Surrogate-model predictions

Task: estimate the surrogate r²SCAN+rVV10 result for tetragonal Mo₂B(001)/tetragonal Cr₅B₃(101).
Answer: work of separation 6.16 J/m²

Task: estimate the surrogate r²SCAN+rVV10 result for tetragonal Nb₅Si₃(110)/tetragonal CdZnTe₂(100) [zincblende (110)] (remark: this method failed a lab check: work of separation).
Answer: work of separation 2.15 J/m²

Task: estimate the surrogate r²SCAN+rVV10 result for L12 ScRh₃(100)/hexagonal Be(0001).
Answer: work of separation 4.89 J/m²

Task: estimate the surrogate r²SCAN+rVV10 result for P-3m1 MgCl2(0001) on I-42d CuAlTe2(001).
Answer: work of separation 0.11 J/m²

Q: What does surrogate r²SCAN+rVV10 give for monoclinic NbAs₂(20-1)/hexagonal CdSe(10-10) (remark: this method failed a lab check: work of separation)?
A: The work of separation is 0.83 J/m².

Q: What does surrogate r²SCAN+rVV10 give for face-centered cubic Al(111)/orthorhombic Ir₃Si₄(100)?
A: The work of separation is 2.52 J/m².

Q: What does surrogate r²SCAN+rVV10 give for the Ti(0001)/rutile-type SiO₂(110) interface (remark: this method failed a lab check: a work of adhesion's change between two substrates)?
A: The work of separation is 2.5 J/m².

Task: estimate the surrogate r²SCAN+rVV10 result for Fe(110) on Ti5Si3(10−10) (Mn5Si3 structure) (remark: this method has passed no lab check, and failed one on pairs that react).
Answer: work of separation 4.52 J/m²

Q: What does surrogate r²SCAN+rVV10 give for orthorhombic V₃B₄(001)/tetragonal NbTe₄(100)?
A: The work of separation is 2.26 J/m².

Task: estimate the surrogate r²SCAN+rVV10 result for tetragonal Hf₃Ge₂(100)/hexagonal Hf₅Ge₃(10-10).
Answer: work of separation 3.47 J/m²

Task: estimate the surrogate r²SCAN+rVV10 result for Ru(0001) on LaAlO3(11−20) (rhombohedral perovskite structure) (remark: this method failed a lab check: a work of adhesion's change between two substrates).
Answer: work of separation 1.46 J/m²

Q: What does surrogate r²SCAN+rVV10 give for CuAu-type NbIr(101)/C49 ZrSi₂(001)?
A: The work of separation is 3.79 J/m².

Q: What does surrogate r²SCAN+rVV10 give for hexagonal Sr(10-11)/rhombohedral PdCoO₂(01-12)?
A: The work of separation is 2.26 J/m².

Task: estimate the surrogate r²SCAN+rVV10 result for cubic LaRu₂(100)/monoclinic ZnAs₂(100) (remark: this method failed a lab check: work of separation).
Answer: work of separation 2.71 J/m²

Task: estimate the surrogate r²SCAN+rVV10 result for antifluorite Ir₂P(111)/cubic Ir(111).
Answer: work of separation 4.19 J/m²

Task: estimate the surrogate r²SCAN+rVV10 result for hexagonal V₂AlC(0001)/chalcopyrite AgAlTe₂(103) (remark: this method failed a lab check: work of separation).
Answer: work of separation 2.57 J/m²